Q: What does ML-r²SCAN with HSE06 band edges give for the point defect Co_{N} in Al3GaN4 (space group Pm, No. 6) (defect formation energy minimized over growth conditions) (remark: further charges may be stable)?
A: The defect formation enthalpy with the Fermi energy at midgap is 5.2 eV.

Task: estimate the ML-r²SCAN+rVV10 with HSE06 band edges result for the point defect H_{i} in As2Ba (space group Pc, No. 7) (defect formation energy minimized over growth conditions) (remark: further charges may be stable).
Answer: defect formation enthalpy with the Fermi energy at midgap 1.2 eV

Q: What does ML-r²SCAN+rVV10 with HSE06 band edges give for the point defect Mg_{Cd} in Cd3MgTe4 (space group Amm2, No. 38) (defect formation energy minimized over growth conditions) (remark: further charges may be stable)?
A: The defect formation enthalpy with the Fermi energy at midgap is 0.0 eV.

Q: What does ML-r²SCAN+rVV10 with HSE06 band edges give for the point defect Te_{i} in Mg2SeTe (space group P-4m2, No. 115) (defect formation energy minimized over growth conditions) (remark: further charges may be stable)?
A: The defect formation enthalpy with the Fermi energy at midgap is 1.9 eV.

Task: estimate the ML-r²SCAN+rVV10 with HSE06 band edges result for the point defect S_{K} in KS6Sb3 (space group C2/c, No. 15) (defect formation energy minimized over growth conditions) (remark: further charges may be stable).
Answer: defect formation enthalpy with the Fermi energy at midgap 0.9 eV

Task: estimate the ML-r²SCAN with HSE06 band edges result for the point defect Li_{Zn} in BaLa2S5Zn (space group I4/mcm, No. 140) (defect formation energy minimized over growth conditions) (remark: further charges may be stable).
Answer: defect formation enthalpy with the Fermi energy at midgap -0.1 eV

Task: estimate the ML-r²SCAN with HSE06 band edges result for interstitial H in InP (space group P63mc) (in the growth that favours it most) (remark: further charges may be stable).
Answer: defect formation enthalpy with the Fermi energy at midgap 1.7 eV

Task: estimate the ML-r²SCAN with HSE06 band edges result for the point defect Be_{N} in Be3N3Sc (space group P-31m, No. 162) (defect formation energy minimized over growth conditions) (remark: further charges may be stable).
Answer: defect formation enthalpy with the Fermi energy at midgap 3.0 eV

Task: estimate the ML-r²SCAN with HSE06 band edges result for interstitial P in BaTiO3 (space group R3m) (in the growth that favours it most) (remark: further charges may be stable).
Answer: defect formation enthalpy with the Fermi energy at midgap 2.6 eV

Task: estimate the ML model of the study of a defect (r²SCAN, against HSE06's band edges) result for the point defect H_{i} in AlGaO6Sc2 (space group P2_1/c, No. 14) (remark: further charges may be stable).
Answer: ΔHf of the defect at EF = E_VBM + Eg/2 in its most favorable growth limit 1.8 eV

Task: estimate the ML-r²SCAN with HSE06 band edges result for the point defect Na_{Ca} in Ca2Li14O9 (space group P-3, No. 147) (defect formation energy minimized over growth conditions) (remark: further charges may be stable).
Answer: defect formation enthalpy with the Fermi energy at midgap -0.8 eV

Task: estimate the ML-r²SCAN+rVV10 with HSE06 band edges result for the point defect N_{P} in AgIn2PSe2 (space group I-4m2, No. 119) (defect formation energy minimized over growth conditions) (remark: further charges may be stable).
Answer: defect formation enthalpy with the Fermi energy at midgap 2.4 eV

Task: estimate the ML-r²SCAN+rVV10 with HSE06 band edges result for the point defect As_{i} in As2Ba3Sb2Sr3 (space group P-3m1, No. 164) (defect formation energy minimized over growth conditions) (remark: further charges may be stable).
Answer: defect formation enthalpy with the Fermi energy at midgap 1.4 eV

Q: What does an ML model of the study of a defect (r²SCAN, against HSE06's band edges) give for the point defect Cr_{Hf} in HfPbS3 (space group Pnma, No. 62) (remark: further charges may be stable)?
A: The ΔHf of the defect at EF = E_VBM + Eg/2 in its most favorable growth limit is 0.4 eV.

Q: What does an ML model of the study of a defect (r²SCAN+rVV10, against HSE06's band edges, with one trapped carrier's self-interaction removed) give for the point defect In_{Zn} in Mg4Se5Zn (space group R3m, No. 160) (remark: further charges may be stable)?
A: The ΔHf of the defect at EF = E_VBM + Eg/2 in its most favorable growth limit is 0.0 eV.

Task: estimate the ML-r²SCAN with HSE06 band edges result for the point defect Te_{Bi} in Bi2Ge3O9 (space group P6_3/m, No. 176) (defect formation energy minimized over growth conditions) (remark: further charges may be stable).
Answer: defect formation enthalpy with the Fermi energy at midgap 0.7 eV

Task: estimate the ML-r²SCAN+rVV10 with HSE06 band edges result for the point defect Te_{Eu} in EuGeTe2 (space group I-42d, No. 122) (defect formation energy minimized over growth conditions) (remark: further charges may be stable).
Answer: defect formation enthalpy with the Fermi energy at midgap 1.2 eV

Q: What does an ML model of the study of a defect (r²SCAN, against HSE06's band edges) give for Sb on Ta's site in LiTa3O8 (space group P21/c) (remark: further charges may be stable)?
A: The ΔHf of the defect at EF = E_VBM + Eg/2 in its most favorable growth limit is 0.2 eV.

Q: What does ML-r²SCAN+rVV10 with HSE06 band edges give for Zn on S's site in SrZnS2 (space group P21/c) (in the growth that favours it most) (remark: further charges may be stable)?
A: The defect formation enthalpy with the Fermi energy at midgap is 2.4 eV.

Task: estimate the ML-r²SCAN with HSE06 band edges result for the point defect C_{Sr} in tetragonal MgO6Sr2W (defect formation energy minimized over growth conditions) (remark: further charges may be stable).
Answer: defect formation enthalpy with the Fermi energy at midgap 3.0 eV

Q: What does ML-r²SCAN with HSE06 band edges give for a substitutional vanadium impurity at the Zn site in BCl2KO3Zn2 (space group R32, No. 155) (defect formation energy minimized over growth conditions) (remark: further charges may be stable)?
A: The defect formation enthalpy with the Fermi energy at midgap is 1.2 eV.

Q: What does ML-r²SCAN with HSE06 band edges give for the point defect H_{i} in palmierite-type Ba3O8V2 (defect formation energy minimized over growth conditions) (remark: further charges may be stable)?
A: The defect formation enthalpy with the Fermi energy at midgap is 0.5 eV.

Task: estimate the ML-r²SCAN with HSE06 band edges result for interstitial H in BaYF5 (space group C2/c) (in the growth that favours it most) (remark: further charges may be stable).
Answer: defect formation enthalpy with the Fermi energy at midgap 1.3 eV

Task: estimate the ML-r²SCAN with HSE06 band edges result for the point defect W_{P} in Ba2In2MgP4 (space group C2/m, No. 12) (defect formation energy minimized over growth conditions) (remark: further charges may be stable).
Answer: defect formation enthalpy with the Fermi energy at midgap 3.9 eV